# Properties predicted by machine learning for known or invented materials

We ran ML-HSE06 hybrid DFT on amorphous GeSbSe (atomic ratio Ge:Sb:Se = 7:40:53) (remark: a learned potential made the glass) and found that its estimated band gap Eg excluding band-tail states is 1.72 eV.
When amorphous Si–Ti–Y–O–N (20.1 at.% Si, 13 at.% Ti, 2.1 at.% Y, 55.7 at.% O and 9.1 at.% N) is calculated with ML-r2SCAN meta-GGA (remark: a learned potential made the glass), the estimated Eg (with band tails) is 2.39 eV.
When amorphous Si56Sc38Al6 oxynitride with 29% N is calculated with ML-HSE06 hybrid DFT (remark: a learned potential made the glass), the estimated Eg (with band tails) is 4.28 eV.
We ran ML-HSE06 hybrid DFT on amorphous Si–Sr–Y–O (22.2 at.% Si, 13.4 at.% Sr, 2.7 at.% Y and 61.8 at.% O) (remark: a learned potential made the glass) and found that its estimated Eg (with band tails) is 5.45 eV.
When amorphous As39Si18Ga19Se24 is calculated with ML-HSE06 hybrid DFT (remark: a learned potential made the glass), the estimated band gap Eg excluding band-tail states is 2.05 eV.
When amorphous Mg–Sr–Y–O (20.9 at.% Mg, 16.1 at.% Sr, 10.4 at.% Y and 52.6 at.% O) is calculated with ML-HSE06 hybrid DFT (remark: a learned potential made the glass), the estimated Eg (with band tails) is 4.32 eV.
We ran ML-HSE06 hybrid DFT on amorphous Sb71Al29 oxynitride with 20% N (remark: a learned potential made the glass) and found that its estimated Eg (with band tails) is 2.96 eV.
We ran ML-HSE06 hybrid DFT on amorphous Ge–Sc–Ti–O–N (21.6 at.% Ge, 8.7 at.% Sc, 7.6 at.% Ti, 43.5 at.% O and 18.6 at.% N) (remark: a learned potential made the glass) and found that its estimated Eg (with band tails) is 3.39 eV.
When amorphous Al–O–N (44.4 at.% Al, 33.3 at.% O and 22.2 at.% N) is calculated with ML-r2SCAN meta-GGA (remark: a learned potential made the glass), the estimated Eg (with band tails) is 2.87 eV.
When amorphous Ta–Si–Y–Sc–O–N (15.8 at.% Ta, 12.3 at.% Si, 5.3 at.% Y, 1.8 at.% Sc, 45.4 at.% O and 19.5 at.% N) is calculated with ML-HSE06 hybrid DFT (remark: a learned potential made the glass), the estimated Eg (with band tails) is 3.61 eV.
We ran ML-HSE06 hybrid DFT on amorphous Sc–Ga–O–N (21.6 at.% Sc, 20.7 at.% Ga, 46.2 at.% O and 11.5 at.% N) (remark: a learned potential made the glass) and found that its estimated Eg (with band tails) is 3.77 eV.
We ran ML-HSE06 hybrid DFT on amorphous GaSe (atomic ratio Ga:Se = 16:84) (remark: a learned potential made the glass) and found that its estimated band gap Eg excluding band-tail states is 1.86 eV.
We ran ML-r2SCAN meta-GGA on amorphous La54Si27Ti15Y4 oxide (remark: a learned potential made the glass) and found that its estimated Eg (with band tails) is 3.78 eV.
When amorphous GaGeTeSe (atomic ratio Ga:Ge:Te:Se = 7:10:70:13) is calculated with ML-r²SCAN+D3 (remark: a learned potential made the glass), the estimated band gap Eg excluding band-tail states is 0.99 eV.
When amorphous Si–Sc–O–N (30.2 at.% Si, 7.5 at.% Sc, 43.6 at.% O and 18.7 at.% N) is calculated with ML-r2SCAN meta-GGA (remark: a learned potential made the glass), the estimated Eg (with band tails) is 3.23 eV.
We ran ML-HSE06 hybrid DFT on amorphous Mg40La35Si25 oxynitride with 20% N (remark: a learned potential made the glass) and found that its estimated Eg (with band tails) is 3.89 eV.